Estimates for ideal, clean interfaces

We ran ML-r2SCAN+rVV10 on R-3m AgScO2(0001) on Fddd Ag2SO4(011) and found that its work of separation (WoS) is 1.21 J/m2.

When orthorhombic RuB$_2$(110) grown on cubic RbF(100) is calculated with ML-r2SCAN+rVV10 (remark: this method failed a lab check: work of separation), the work of separation (WoS) is 0.69 J/m2.

When tetragonal Ti$_2$N(110) grown on tetragonal NbO$_2$(100) is calculated with ML-r2SCAN+rVV10 (remark: this method failed a lab check: work of separation), the work of separation (WoS) is 4.14 J/m2.

When M-LiTa$_3$O$_8$(110) grown on cubic Cs$_2$PbCl$_6$(110) is calculated with ML-r2SCAN+rVV10, the work of separation (WoS) is 0.26 J/m2.

When hexagonal Pt$_2$Si$_3$(0001) grown on tetragonal Nb$_4$O$_5$(201) is calculated with ML-r2SCAN+rVV10, the work of separation (WoS) is 1.97 J/m2.

When hexagonal Y$_5$Ge$_3$(10-10) grown on orthorhombic ZnSb(010) is calculated with ML-r2SCAN+rVV10 (remark: this method failed a lab check: work of separation), the work of separation (WoS) is 2.23 J/m2.

We ran ML-r2SCAN+rVV10 on P-3m1 BaMg2Sb2(0001) on P63/mmc MoS2(0001) and found that its work of separation (WoS) is 0.39 J/m2.

When tetragonal Bi$_2$OS$_2$(001) grown on orthorhombic Sb$_2$Se$_3$(100) is calculated with ML-r2SCAN+rVV10, the work of separation (WoS) is 0.28 J/m2.

When Fd-3m LaMg2(111) on Pbcn Mo2C(101) is calculated with ML-r2SCAN+rVV10, the work of separation (WoS) is 3.13 J/m2.

When face-centered cubic Rh(100) grown on rhombohedral perovskite LaCuO$_3$(01-12) is calculated with ML-r2SCAN+rVV10, the work of separation (WoS) is 3.97 J/m2.

When orthorhombic VB(010) grown on hexagonal MnAs(10-11) is calculated with ML-r2SCAN+rVV10, the work of separation (WoS) is 3.51 J/m2.

When Os(0001) on NbO(110) (niobium monoxide structure) is calculated with ML-r2SCAN+rVV10 (remark: this method has passed no lab check, and failed one on pairs that react), the interfacial cleavage energy is 4.03 J/m2.